{"compound": "Ca₂GeSe₃", "space_group": "#71", "method": "ML-r2SCAN+rVV10", "modulus of rigidity [GPa]": 35.9}
{"compound": "MgNiO₂(112)", "space_group": "#123", "system": "from the bulk band edges", "method": "ML-r²SCAN", "E_vac − E_VBM [eV]": 5.28}
{"compound": "melt-quenched amorphous Hf₁₅In₁₂Te₇₃ (at.%)", "method": "ML-r2SCAN+rVV10", "remark": "a learned potential made the glass", "material density [g cm⁻³]": 6.35}
{"compound": "Y (101̄0)/monolayer MoSe₂ contact", "method": "ML-r2SCAN+rVV10 with HSE06 band edges", "remark": "this method failed a lab check", "barrier height ΦBn [eV]": 0.83}
{"compound": "Y5Mg4Zr5Zn4", "space_group": "Cmce", "method": "ML-r²SCAN", "modulus of rigidity [GPa]": 31.0}
{"compound": "NaZnSnAs", "space_group": "#19", "method": "ML-HSEsol", "remark": "without LO-TO splitting", "highest-frequency Γ mode without LO–TO splitting [cm-1]": 241}
{"compound": "SmFe2Al10", "space_group": "Cmcm", "method": "ML-r²SCAN", "remark": "4f levels left out", "predicted band gap Eg [eV]": 0.00}
{"compound": "Mn4Zn4Fe2Pt2O13", "space_group": "C2/m", "method": "ML-r2SCAN+U", "remark": "without LO-TO splitting", "highest-frequency Γ mode without LO–TO splitting [cm-1]": 630}
{"compound": "Na₃P (0001) (P6₃/mmc)/ZnSe (111)A (F4̄3m) interface", "method": "ML-r2SCAN+rVV10 with HSE06 band edges", "valence band offset of Na₃P with respect to ZnSe [eV]": 0.66}
{"compound": "BeMgSn₂As₄", "space_group": "#121", "method": "ML-GW (G0W0 from r2SCAN)", "predicted band gap Eg [eV]": 1.10}
{"compound": "LaMg₃ (110) (Fm3̄m)/RbHoSe₂ (101̄4) (R3̄m) interface", "method": "ML-r2SCAN+rVV10", "remark": "this method failed a lab check", "work per unit area to separate the interface into two free surfaces [J/m2]": 0.70}
{"compound": "Y₃Al₃Pd₈Au₅", "space_group": "#13", "method": "ML-r²SCAN", "plasma frequency ωp [eV]": 3.69}
{"compound": "SrYIr₂Ga₂", "space_group": "#164", "method": "ML-r²SCAN", "incompressibility [GPa]": 89}
{"compound": "Ca₂Au₃Ga₂", "space_group": "#63", "method": "ML-r²SCAN", "plasma frequency ωp [eV]": 3.87}
{"compound": "Zr₂SiC(101̄3)", "space_group": "#194", "method": "ML-r²SCAN", "workfunction [eV]": 3.47}
{"compound": "Al₂Cd₂Hg₅Te₉Se", "space_group": "#160", "method": "ML-r2SCAN, without spin-orbit coupling, averaged at 300 K, over all directions", "⟨mh*⟩ [m_e]": 0.55}